# Neural-network predictions for materials that may not exist

When CuCoFCl3 in P1 is calculated with ML-r²SCAN+U+rVV10, the hole mass is 5.6 m_e. We ran ML-r²SCAN on a learned potential's paths on N vacancy (V_N) diffusion in hexagonal Zr₃MgN₄ in #194 (path: the easiest) and found that its migration barrier is 2.97 eV.